Surrogate-model predictions

Compound, Symmetry, System, Theory, Remark, Result
4H-SiC, P63mc, S on C's site next to S on C's site, ML-estimated HSE06 hybrid DFT, -, binding energy Eb (positive if bound) for (S_C-S_C)^{+1} formed from S_C^{0} + S_C^{+1} 0.33 eV
c-silicon, -, Fe–Mn complex (Fe_Si–Mn_i), estimated HSE06 hybrid DFT, -, binding energy Eb (positive if bound) for Fermi energy at mid-gap 0.73 eV
m-hafnium oxide, -, W–Cr complex (W_Hf–Cr_i), surrogate HSE06 hybrid DFT, -, binding energy Eb (positive if bound) for (W_Hf-Cr_i)^{+2} formed from W_Hf^{+1} + Cr_i^{+1} 0.31 eV
monoclinic ZrO2, P21/c, interstitial C next to interstitial Cl, estimated HSE06 hybrid DFT, shallow levels aren't counted, triple acceptor level (-2/-3) above Ev 4.1 eV
beta-gallium oxide, "C2/m, no. 12", C–vacancy complex (C_O–V_Ga), estimated HSE06 hybrid DFT, shallow levels aren't counted, transition level (+4/+3) below Ec 2.58 eV
wurtzite aluminum nitride, "P63mc, no. 186", Na–Si complex (Na_Al–Si_Al), ML-estimated HSE06 hybrid DFT, shallow levels aren't counted, acceptor level (0/-1) above Ev 1.32 eV
wurtzite gallium nitride, -, Fe–Li complex (Fe_i–Li_i), estimated HSE06 hybrid DFT, shallow levels aren't counted, triple donor level (+3/+2) below Ec 2.72 eV
zinc-blende cadmium telluride, "F-43m, no. 216", "migration of the Ti_Cd–V_Cd pair, charge state -2", ML-estimated r2SCAN meta-GGA, -, migration barrier 1.5 eV
ZB gallium arsenide, -, S–N complex (S_As–N_i), ML-estimated HSE06 hybrid DFT, -, binding energy Eb (positive if bound) for Fermi energy at the conduction band edge 0.88 eV
α-Al2O3, R-3c, interstitial Cu next to interstitial Na, estimated HSE06 hybrid DFT, shallow levels aren't counted, transition level (0/-2) above Ev 7.97 eV
bixbyite yttrium oxide, "Ia-3, no. 206", "migration of the Nb_Y–V_Y pair, charge state -1", surrogate r2SCAN meta-GGA, -, migration barrier 3.3 eV
rock-salt magnesium oxide, -, C–Na complex (C_O–Na_i), ML-estimated HSE06 hybrid DFT, -, binding energy Eb (positive if bound) for (C_O-Na_i)^{+1} formed from C_O^{0} + Na_i^{+1} 0.25 eV
2H-MoS2, P63/mmc, Be on Mo's site next to F on S's site, ML-predicted HSE06 hybrid DFT, shallow levels aren't counted, acceptor level (0/-1) above Ev 0.19 eV
HZO (HfZrO4), "Pc, no. 7", "Ge–Mn complex (Ge_Zr–Mn_Hf), an ordered alloy", ML-estimated HSE06 hybrid DFT, -, binding energy Eb (positive if bound) for (Ge_Zr-Mn_Hf)^{-4} formed from Ge_Zr^{-2} + Mn_Hf^{-2} -0.36 eV
c-boron arsenide, -, Si–Mn complex (Si_B–Mn_i), ML-HSE06 hybrid DFT, shallow levels aren't counted, double donor level (+2/+1) above Ev 0.76 eV
zinc-blende SiGe, "F-43m, no. 216", "complex of C replacing Si and vanadium replacing Si, an ordered alloy", ML-predicted HSE06 hybrid DFT, shallow levels aren't counted, acceptor level (0/-1) above Ev 0.62 eV